# Machine-learning estimates for known or invented materials (not simulated directly)

[an ML model of a dielectric-dependent hybrid + spin-orbit coupling] junction between β-Al1.25In0.25Ga0.5O3 and β-Al1.5Ga0.5O3 (substrate: β-AlGaO3(001)) (remark: this method failed a lab check): band offset CBM(β-Al1.5Ga0.5O3) − CBM(β-Al1.25In0.25Ga0.5O3) = 0.73 eV
[an ML model of a dielectric-dependent hybrid + spin-orbit coupling] β-Al0.75Ga1.25O3/β-Al1.5In0.5O3 on β-Ga2O3(−201) (remark: this method failed a lab check): band offset CBM(β-Al1.5In0.5O3) − CBM(β-Al0.75Ga1.25O3) = 0.43 eV
[an ML model of a dielectric-dependent hybrid + spin-orbit coupling] junction between K0.5Ag0.5Nb0.75Sb0.25O3 and PbSnO3 (substrate: Ba0.5Sr0.5Sn0.25Ti0.75O3(001)) (remark: this method failed a lab check): band offset CBM(PbSnO3) − CBM(K0.5Ag0.5Nb0.75Sb0.25O3) = 0.62 eV
[an ML model of a dielectric-dependent hybrid + spin-orbit coupling] junction between K0.5Ag0.5NbO3 and K0.5Na0.5NbO3 (substrate: KNbO3(001)) (remark: this method failed a lab check): band offset CBM(K0.5Na0.5NbO3) − CBM(K0.5Ag0.5NbO3) = 0.02 eV
[an ML model of a dielectric-dependent hybrid + spin-orbit coupling] β-In0.5Ga1.5O3/β-YGaO3 on β-AlGaO3(010) (remark: this method failed a lab check): band offset CBM(β-YGaO3) − CBM(β-In0.5Ga1.5O3) = 1.81 eV
[an ML model of a dielectric-dependent hybrid + spin-orbit coupling] junction between β-Al0.5In0.5GaO3 and β-Al1.5Ga0.5O3 (substrate: β-Al0.75Ga1.25O3(001)) (remark: this method failed a lab check): band offset CBM(β-Al1.5Ga0.5O3) − CBM(β-Al0.5In0.5GaO3) = 1.45 eV
[an ML model of a dielectric-dependent hybrid + spin-orbit coupling] junction between KNb0.5Sb0.5O3 and LaScO3 (substrate: Sr0.5Pb0.5TiO3(001)) (remark: this method failed a lab check): band offset CBM(LaScO3) − CBM(KNb0.5Sb0.5O3) = 1.95 eV
[an ML model of a dielectric-dependent hybrid + spin-orbit coupling] junction between BiGaO3 and KNbO3 (substrate: PrScO3(001)) (remark: this method failed a lab check): band offset CBM(KNbO3) − CBM(BiGaO3) = -0.73 eV
[an ML model of a dielectric-dependent hybrid + spin-orbit coupling] junction between BaTi0.75Ge0.25O3 and KNbO3 (substrate: LSAT(001)) (remark: this method failed a lab check): band offset CBM(KNbO3) − CBM(BaTi0.75Ge0.25O3) = -0.66 eV
[an ML model of a dielectric-dependent hybrid + spin-orbit coupling] junction between BaZr0.25Ti0.75O3 and LaAl0.5Lu0.5O3 (substrate: KTaO3(001)) (remark: this method failed a lab check): band offset CBM(LaAl0.5Lu0.5O3) − CBM(BaZr0.25Ti0.75O3) = 3.35 eV
[an ML model of a dielectric-dependent hybrid + spin-orbit coupling] junction between KNbO3 and SrTi0.25Ge0.75O3 (substrate: SrZr0.75Sn0.25O3(001)) (remark: this method failed a lab check): band offset CBM(SrTi0.25Ge0.75O3) − CBM(KNbO3) = 0.65 eV
[an ML model of a dielectric-dependent hybrid + spin-orbit coupling] junction between β-Al1.25Ga0.75O3 and β-Ga2O3 (substrate: β-Ga2O3(001)) (remark: this method failed a lab check): band offset CBM(β-Ga2O3) − CBM(β-Al1.25Ga0.75O3) = -1.10 eV
[an ML model of a dielectric-dependent hybrid + spin-orbit coupling] junction between β-Al0.5In0.5GaO3 and β-Al0.5In0.25Ga1.25O3 (substrate: β-AlGaO3(001)) (remark: this method failed a lab check): band offset CBM(β-Al0.5In0.25Ga1.25O3) − CBM(β-Al0.5In0.5GaO3) = 0.30 eV
[an ML model of a dielectric-dependent hybrid + spin-orbit coupling] junction between La0.5Y0.5InO3 and AgSbO3 (substrate: BaIrO3(001)) (remark: this method failed a lab check): band offset CBM(AgSbO3) − CBM(La0.5Y0.5InO3) = -3.24 eV
[an ML model of a dielectric-dependent hybrid + spin-orbit coupling] junction between Ba0.5Ca0.5Sn0.5Ti0.5O3 and YScO3 (substrate: KNbO3(001)) (remark: this method failed a lab check): band offset CBM(YScO3) − CBM(Ba0.5Ca0.5Sn0.5Ti0.5O3) = 1.98 eV
[an ML model of a dielectric-dependent hybrid + spin-orbit coupling] junction between K0.5Na0.5SbO3 and La0.5Bi0.5Al0.25Sc0.75O3 (substrate: KTaO3(001)) (remark: this method failed a lab check): band offset CBM(La0.5Bi0.5Al0.25Sc0.75O3) − CBM(K0.5Na0.5SbO3) = 3.13 eV
[an ML model of a dielectric-dependent hybrid + spin-orbit coupling] junction between LaLuO3 and LaAlO3 (substrate: LSAT(001)) (remark: this method failed a lab check): band offset CBM(LaAlO3) − CBM(LaLuO3) = -1.53 eV
[an ML model of a dielectric-dependent hybrid + spin-orbit coupling] junction between BaHf0.75Ti0.25O3 and La0.5Bi0.5InO3 (substrate: LaAl0.5Lu0.5O3(001)) (remark: this method failed a lab check): band offset CBM(La0.5Bi0.5InO3) − CBM(BaHf0.75Ti0.25O3) = 0.47 eV
[an ML model of a dielectric-dependent hybrid + spin-orbit coupling] junction between β-Al1.5In0.5O3 and β-Al0.75In0.25GaO3 (substrate: β-Al0.5Ga1.5O3(−201)) (remark: this method failed a lab check): band offset CBM(β-Al0.75In0.25GaO3) − CBM(β-Al1.5In0.5O3) = -0.46 eV
[an ML model of a dielectric-dependent hybrid + spin-orbit coupling] Ba0.5Sr0.5TiO3/LaGa0.5Sc0.5O3 on La0.5Bi0.5ScO3(001) (remark: this method failed a lab check): band offset CBM(LaGa0.5Sc0.5O3) − CBM(Ba0.5Sr0.5TiO3) = 2.90 eV
[an ML model of a dielectric-dependent hybrid + spin-orbit coupling] junction between LaScO3 and La0.5Y0.5ScO3 (substrate: SrTiO3(001)) (remark: this method failed a lab check): band offset CBM(La0.5Y0.5ScO3) − CBM(LaScO3) = 0.09 eV
[an ML model of a dielectric-dependent hybrid + spin-orbit coupling] junction between β-Al0.75In0.25GaO3 and β-Al0.75In0.5Ga0.75O3 (substrate: β-Ga2O3(010)) (remark: this method failed a lab check): band offset CBM(β-Al0.75In0.5Ga0.75O3) − CBM(β-Al0.75In0.25GaO3) = -0.56 eV
[an ML model of a dielectric-dependent hybrid + spin-orbit coupling] β-Al0.5Ga1.5O3/β-Al1.25In0.25Ga0.5O3 on β-Al1.25Ga0.75O3(010) (remark: this method failed a lab check): band offset CBM(β-Al1.25In0.25Ga0.5O3) − CBM(β-Al0.5Ga1.5O3) = 0.21 eV
[an ML model of a dielectric-dependent hybrid + spin-orbit coupling] junction between CaSnO3 and PbHfO3 (substrate: LaInO3(001)) (remark: this method failed a lab check): band offset CBM(PbHfO3) − CBM(CaSnO3) = 0.54 eV